Estimated by a model fitted to DFT

Calculations on a complex of a La-on-Hf substitution and interstitial Ni in monoclinic HfO2 with surrogate HSE06 yield a binding energy (positive if they attract) (La_Hf(-1) + Ni_i(+3) → La_Hf–Ni_i(+2)) of 1.02 eV.